Estimates, from a fitted model

For each compound: ML-estimated modulus of compression [GPa]; ML-estimated thermal conductivity [W/(m K)]; ML-estimated enthalpy of formation [eV/atom]
Nd1 Ni1 Si2 | 115 25.0 -0.83
ordered FeSe0.2Te0.8 | 34.8 2.58 -0.18
hexagonal In0.97Fe0.03As (#186) | 59 8.6 -0.27
Ge3TeRu (I4mm) | 90 6.1 -0.22
Fe2.5N0.5Zn | 162 9.5 -0.11
Mg2.98Y0.02Sb1.5Bi0.5 | 41.5 1.24 -0.46
Ag2 Ge1 S4 | 39.5 0.432 -0.28
C1 Cl1 Fe1 O3 | 34.3 5.2 -1.41